Properties predicted by machine learning for materials that may not exist

a-(SiO$_{2}$)$_{0.78}$(La$_{2}$O$_{3}$)$_{0.146}$(Y$_{2}$O$_{3}$)$_{0.049}$(Sc$_{2}$O$_{3}$)$_{0.024}$
functional: ML-HSE
remark: a learned potential made the glass
estimated gap with tail states: 5.8 eV

Sc4Be7Cd35Sb15P2 (C2/m)
functional: ML-r²SCAN
shear modulus: 21 GPa

ReTe2Cl4 (I-4)
functional: ML-r²SCAN+rVV10
mean electron effective mass: 3 m_e

InSb$_{5}$O$_{12}$ (R$\bar{3}$m), $\mathrm{Va_{In}}$, in the growth that favours it most
functional: ML-r²SCAN with HSE06 band edges
remark: further charges may be stable
formation energy with Fermi level in mid gap: 3.4 eV

Na$_{2}$O(111)–CoAl(110) interface
functional: ML-r²SCAN+rVV10
remark: this method failed a lab check
work of separation: 0.6 J/m²

Fe$_{63}$Ca$_{29}$Si$_{8}$ amorphous alloy (at.%)
functional: ML-r²SCAN
remark: a learned potential made the glass
formation energy: 0.1 eV/atom

CuMgSiSe$_{3}$ (Cm)
functional: ML-r²SCAN+rVV10
bulk modulus: 56 GPa

interface of Ca$_{x}$Pb$_{1-x}$HfO$_{3}$ (x = 0.5) with Ba$_{x}$Sr$_{1-x}$ZrO$_{3}$ (x = 0.5), strained to BaZr$_{0.75}$Hf$_{0.25}$O$_{3}$ (001)
functional: an ML model of a dielectric-dependent hybrid + spin-orbit coupling
remark: this method failed a lab check
electron barrier from the first layer into the second: -0.2 eV